Task: estimate the ML-r2SCAN+rVV10 result for Si10H12N2O2 [No. 2].
Answer: average electron effective mass 1.2 m₀

Q: What does ML-HSE06 with spin-orbit coupling where it matters, over all directions give for Na2HfTe3 [No. 12]?
A: The average electron effective mass is 0.7 m₀.

Task: estimate the ML-r2SCAN result for LuY(BO3)2 [R-3].
Answer: average electron effective mass 0.9 m₀

Q: What does ML-r2SCAN give for LiAc2HO3 [P63mc]?
A: The average electron effective mass is 1.0 m₀.

Q: What does ML-r2SCAN give for Rb4BeH6 [No. 63]?
A: The average electron effective mass is 0.8 m₀.

Task: estimate the ML-r2SCAN result for CaNiCo2O6 [No. 2].
Answer: average electron effective mass 7 m₀

Q: What does ML-r2SCAN+U give for CuZnO2 [P-3]?
A: The average electron effective mass is 3 m₀.

Q: What does ML-r2SCAN+U give for MgMnTi(PO4)3 [No. 9]?
A: The average electron effective mass is 2.0 m₀.